Estimates, from a fitted model

Each compound, then its ML-estimated elastic stiffness c_12 [GPa]
ZnCS3 = 27
palladium oxide (Pd₂O) = 150
NbGe₀.₁₉₄C₀.₇₇₆ (Fm-3m, No. 225) = 140
Mn₂.₄₃Fe₀.₄₇Ca₀.₁₂Al₁.₂₈La₀.₇Si₃O₁₂ = 100
beryllium lead oxide (Be₂PbO₄) = 110
Zn2GeS4 = 34
cobalt barium fluoride (Co₀.₉₈Ba₀.₀₂F₂) = 90
tantalum zirconium boride (Ta₀.₇₁₆₃Zr₀.₀₄₅₇B₂) = 130
BaCa3F8 = 43
SmNi₂As₂C = 100
Nb0.2Mo0.8 = 160
lead germanide (Pb₀.₉₇Ge₀.₀₃) = 39
NbN₀.₉₁₄₅O₀.₀₇₉₅ (Fm-3m, No. 225) = 130
aluminum lead oxide (Al₁₂PbO₂₀) (I23, No. 197) = 150
TlInSe1.2S0.8 = 18
In₀.₁Sc₁.₉Ge₂O₇ (Fd-3m, No. 227) = 140